# Surrogate-model predictions for real and hypothetical materials (not calculations)

Calculations on ZrCuAu$_{2}$Ge$_{2}$ (#164) with ML-DFT-r2SCAN yield an interband ε2 (0.5 eV) of 48.

Calculations on ScCu$_{7}$Mo$_{2}$O$_{7}$ (#47) with ML-DFT-r2SCAN yield an interband ε2 (1.25 eV) of 7.7.